Formula; Symmetry; System; Method; Remark; Result
BiSnSbO6; P-31c; point defect Dy_Bi, in the growth that favours it most; ML-r²SCAN with HSE06 band edges; further charges may be stable; formation energy with the Fermi level at midgap 0.2 eV
SAs2; Pna21; point defect C_As, in the growth that favours it most; ML-r²SCAN with HSE06 band edges; further charges may be stable; formation energy with the Fermi level at midgap 2.4 eV
BaTe2As2W4S9; R3; point defect Te_As, in the growth that favours it most; ML-r²SCAN+rVV10 with HSE06 band edges; further charges may be stable; formation energy with the Fermi level at midgap 0.9 eV
TiSn2O6; P-31m; point defect F_i; an ML model of the study of a defect (r²SCAN, against HSE06's band edges, with one trapped carrier's self-interaction removed); further charges may be stable; E_form (mid-gap Fermi level, growth conditions favoring the defect) 3.2 eV
Sb4As2Pb6O21; Imma; point defect V_Pb, in the growth that favours it most; ML-r²SCAN with HSE06 band edges; further charges may be stable; formation energy with the Fermi level at midgap 1.8 eV
ordered HfGe0.5Si0.5O4; I-4; point defect H_i; an ML model of the study of a defect (r²SCAN, against HSE06's band edges); further charges may be stable; E_form (mid-gap Fermi level, growth conditions favoring the defect) 1.5 eV
RaHf(PO4)2; C2/m; F on O's site, in the growth that favours it most; ML-r²SCAN with HSE06 band edges; further charges may be stable; formation energy with the Fermi level at midgap 0.6 eV
Ge3O4; P42/mbc; point defect Br_O, in the growth that favours it most; ML-r²SCAN with HSE06 band edges; further charges may be stable; formation energy with the Fermi level at midgap 2.5 eV
Zn3N2; Ia-3; point defect Li_Zn, in the growth that favours it most; ML-r²SCAN with HSE06 band edges; further charges may be stable; formation energy with the Fermi level at midgap 0.9 eV
BaP2F12; P-1; F vacancy, in the growth that favours it most; ML-r²SCAN+rVV10 with HSE06 band edges; further charges may be stable; formation energy with the Fermi level at midgap 1.0 eV
K3SiPo3; C2/c; point defect Fe_i; an ML model of the study of a defect (r²SCAN+rVV10, against HSE06's band edges); further charges may be stable; E_form (mid-gap Fermi level, growth conditions favoring the defect) 2.1 eV
Ca14Zn8SiAs2P14; Pc; point defect P_i, in the growth that favours it most; ML-r²SCAN with HSE06 band edges; further charges may be stable; formation energy with the Fermi level at midgap 1.6 eV
CuHg2AlSe4; I-4; point defect H_i; an ML model of the study of a defect (r²SCAN, against HSE06's band edges); further charges may be stable; E_form (mid-gap Fermi level, growth conditions favoring the defect) 1.1 eV
V2O5; Cc; F on O's site, in the growth that favours it most; ML-r²SCAN with HSE06 band edges; further charges may be stable; formation energy with the Fermi level at midgap -0.8 eV
Sr2Bi2O2Se3; C2/m; point defect F_O, in the growth that favours it most; ML-r²SCAN with HSE06 band edges; further charges may be stable; formation energy with the Fermi level at midgap 0.7 eV
RaZn3S4; P-43m; point defect Zn_i, in the growth that favours it most; ML-r²SCAN with HSE06 band edges; further charges may be stable; formation energy with the Fermi level at midgap 1.1 eV
Be6FeSi2P8; P-1; point defect P_i, in the growth that favours it most; ML-r²SCAN+rVV10 with HSE06 band edges; further charges may be stable; formation energy with the Fermi level at midgap 3.1 eV
γ-Mg2GeO4; -; point defect Y_Mg; an ML model of the study of a defect (r²SCAN, against HSE06's band edges, with one trapped carrier's self-interaction removed); further charges may be stable; E_form (mid-gap Fermi level, growth conditions favoring the defect) 1.0 eV
BiGaCo2S6; P21/m; point defect V_S, in the growth that favours it most; ML-r²SCAN with HSE06 band edges; further charges may be stable; formation energy with the Fermi level at midgap 1.2 eV
KSmSiS4; P212121; S vacancy, in the growth that favours it most; ML-r²SCAN+rVV10 with HSE06 band edges; further charges may be stable; formation energy with the Fermi level at midgap 1.6 eV
ordered Ga0.2Al0.8Sb; Imm2; point defect H_i, in the growth that favours it most; ML-r²SCAN+rVV10 with HSE06 band edges; further charges may be stable; formation energy with the Fermi level at midgap 1.6 eV
Sr2CaGa2P4; C2/m; Sr vacancy, in the growth that favours it most; ML-r²SCAN+rVV10 with HSE06 band edges; further charges may be stable; formation energy with the Fermi level at midgap 1.7 eV
InAlP2; P41212; Si on P's site; an ML model of the study of a defect (r²SCAN+rVV10, against HSE06's band edges); further charges may be stable; E_form (mid-gap Fermi level, growth conditions favoring the defect) 1.3 eV
Ba2ZnAs2; Ibam; point defect H_i, in the growth that favours it most; ML-r²SCAN+rVV10 with HSE06 band edges; further charges may be stable; formation energy with the Fermi level at midgap 1.2 eV
ordered Ba1.5Sr1.5CdTe2Se2; Cc; point defect V_Sr, in the growth that favours it most; ML-r²SCAN with HSE06 band edges; further charges may be stable; formation energy with the Fermi level at midgap 0.9 eV
Ca2Mg26Bi2Sb18Pd; P42/mcm; point defect Ca_Pd, in the growth that favours it most; ML-r²SCAN+rVV10 with HSE06 band edges; further charges may be stable; formation energy with the Fermi level at midgap 1.6 eV
BiSe2; C2/m; point defect S_Se, in the growth that favours it most; ML-r²SCAN+rVV10 with HSE06 band edges; further charges may be stable; formation energy with the Fermi level at midgap 0.1 eV
BeSi3S7; Cm; point defect H_i, in the growth that favours it most; ML-r²SCAN+rVV10 with HSE06 band edges; further charges may be stable; formation energy with the Fermi level at midgap 1.6 eV
KTbS2; R-3m; point defect N_S, in the growth that favours it most; ML-r²SCAN+rVV10 with HSE06 band edges; further charges may be stable; formation energy with the Fermi level at midgap 1.5 eV
ZnAl2Te4; P2; substitutional vanadium impurity at the Al site; an ML model of the study of a defect (r²SCAN, against HSE06's band edges, with one trapped carrier's self-interaction removed); further charges may be stable; E_form (mid-gap Fermi level, growth conditions favoring the defect) 0.8 eV
LiY3SiS7; P63; point defect H_i, in the growth that favours it most; ML-r²SCAN+rVV10 with HSE06 band edges; further charges may be stable; formation energy with the Fermi level at midgap 1.7 eV
Y2OSeF2; P63/m; point defect V_F, in the growth that favours it most; ML-r²SCAN with HSE06 band edges; further charges may be stable; formation energy with the Fermi level at midgap -0.1 eV